A fitted model's guesses for materials that may not exist (not first-principles results):

1. ScMgSbO (P4/nmm, No. 129), 300 K: ML-r2SCAN median relaxation time of heat-carrying phonons 2.26 ps
2. LaMgVO5 (P2_1/c, No. 14), 300 K: ML-r2SCAN+U median relaxation time of heat-carrying phonons 7.6 ps
3. Sr3P14 (P2_1/c, No. 14), 300 K: ML-r2SCAN median relaxation time of heat-carrying phonons 4.8 ps
4. CaPO3 (P-1, No. 2), 300 K: ML-r2SCAN+U median relaxation time of heat-carrying phonons 4.7 ps
5. ordered Hg0.8Zn0.2S (R3m, No. 160), 300 K: ML-r2SCAN median relaxation time of heat-carrying phonons 2.47 ps
6. NaLiPaS3 (P2_1/m, No. 11), 300 K: ML-r2SCAN+rVV10 median relaxation time of heat-carrying phonons 9.8 ps
7. Ba2Bi2O2Se3 (C2/m), at 300 K: ML-r2SCAN+rVV10 median relaxation time of heat-carrying phonons 7.3 ps
8. Cs2Zn7Cd28Te5Se35 (P2_12_12_1, No. 19), 300 K: ML-r2SCAN median relaxation time of heat-carrying phonons 22.1 ps
9. Mg3LaRhO6 (R-3c, No. 167), 300 K: ML-r2SCAN median relaxation time of heat-carrying phonons 2.40 ps
10. KCsTe (Pnma, No. 62), 300 K: ML-r2SCAN+rVV10 median relaxation time of heat-carrying phonons 7.0 ps
11. Cs2PtC2 (P-3m1, No. 164), 300 K: ML-r2SCAN median relaxation time of heat-carrying phonons 3.71 ps
12. CaAsP2 (P-1, No. 2), 300 K: ML-r2SCAN median relaxation time of heat-carrying phonons 9.6 ps